crystal  space group  case  theory  remark  result
(001)-oriented orthorhombic Ag$_2$SiO$_3$ surface  Cmc2$_1$  -  ML-r2SCAN  -  ionisation energy 5.72 eV
monoclinic indium gallium oxide InGaO$_3$  C2/m  -  ML-r2SCAN  -  ε$_{inf}$ 3.92
(100)-oriented tetragonal Sr-In compound SrIn$_6$ surface  P4/nbm  -  ML-r2SCAN  -  γ$_{surf}$ 0.53 J/m^2
monoclinic Ga(SO$_3$)F  P2$_1$/c  at 300 K  ML-r2SCAN+U  -  κ$_{lat}$ without phonon-isotope scattering 3.9 W m-1 K-1
orthorhombic lanthanum gallium bismuth nitride La$_4$GaBiN  Cmcm  -  ML-HSE06 with spin-orbit coupling  -  estimated bandgap 0.00 eV
(In,Sr)O$_x$-inserted amorphous SiO$_2$/HfO$_2$ (inserted cations: 50% In, 50% Sr)  -  -  ML-r2SCAN  a learned potential made the glass; this method failed a lab check; the HfO2 is largely crystalline  threshold voltage shift -0.776 V
amorphous Mg78W22 oxynitride with 15% N  -  -  ML-r2SCAN+rVV10  a learned potential made the glass  modulus of elasticity in tension 108 GPa
a-La$_2$O$_3$-Y$_2$O$_3$-ZrO$_2$-SiO$_2$ (27.3 mol% Y$_2$O$_3$, 25 mol% ZrO$_2$ and 18.8 mol% SiO$_2$, balance La$_2$O$_3$)  -  -  ML-r2SCAN with HSE06's shift  a learned potential made the glass; this method failed a lab check  estimated band gap energy by the Tauc method 5.37 eV
Hf solute in Al at 400 K  -  -  ML-r2SCAN  -  free energy change per solute atom on segregation from the bulk to grain boundaries -0.35 eV
Be4GeSiSe4  R3m  Se on Si's site  ML-HSE06  further charges may be stable  E(−/0) - E$_{VBM}$ 1.68 eV
PbHf$_{0.75}$Sn$_{0.25}$O$_3$–Ba$_{0.5}$Pb$_{0.5}$SnO$_3$ heterointerface grown on PbSnO$_3$(001)  -  -  an ML model of a dielectric-dependent hybrid+SOC  this method failed a lab check  conduction band offset (Ba$_{0.5}$Pb$_{0.5}$SnO$_3$ relative to PbHf$_{0.75}$Sn$_{0.25}$O$_3$) -1.20 eV
CdMgTe (93.75% Cd)–CdSe heterointerface grown on Hg$_{0.5625}$Cd$_{0.4375}$Te(001)  -  -  ML-HSE06+SOC  this method failed a lab check  valence band offset (Cd$_{0.9375}$Mg$_{0.0625}$Te relative to CdSe) 0.37 eV
monoclinic Y$_2$Zr$_2$O$_4$NI$_3$  P2$_1$/m  -  ML-r2SCAN  -  electronic contribution to the dielectric constant from r2SCAN 4.79
CrH2P3O10  P21/c  -  ML-HSE06  -  ε$_{inf}$ 2.56
Al(111) on AlPO$_4$(10$\bar{1}$2)  -  -  ML-r2SCAN+rVV10 with HSE06 band edges  -  n-type barrier height 2.26 eV
a-Te$_{93}$Sb$_7$  -  -  ML-r2SCAN+rVV10  a learned potential made the glass  modulus of elasticity in tension 19.6 GPa
Sn2ScGaO5  Cmc21  O vacancy, in the growth that favours it most  ML-r2SCAN with HSE06 band edges  further charges may be stable  formation energy with the Fermi level at midgap 1.62 eV
Ta3Fe on amorphous ZrO2  -  -  ML-r2SCAN  a learned potential made the glass; this method failed a lab check  effective metal work function 3.93 eV
ErPt$_2$ contact on ZnO(10$\bar{1}$0)  -  -  ML-r2SCAN with HSE06 band edges  this method failed a lab check; 4f levels left out  n-type barrier height -0.25 eV
trigonal KLa$_3$Hf$_4$Sb$_2$Te$_2$O$_{24}$  P$\bar{3}$  -  ML-HSE06  -  estimated bandgap 5.01 eV
a-Se$_{63}$Hf$_{24}$As$_{13}$  -  -  ML-r2SCAN+rVV10  a learned potential made the glass  volumetric mass density 6.70 g/cm³
ZrSe$_3$(001) on a LaSF(101) substrate, coincidence cell 3  -  -  ML-r2SCAN+rVV10 with HSE06 band edges  -  valence band offset (ZrSe$_3$ relative to LaSF) 0.44 eV
CdTe(110) on an InP(100) substrate  -  -  ML-r2SCAN+rVV10 with HSE06 band edges  -  valence band offset (CdTe relative to InP) 0.21 eV
monoclinic rubidium platinum bromide Rb$_2$PtBr$_6$  C2/c  -  ML-HSE06  -  ε$_{inf}$ 3.76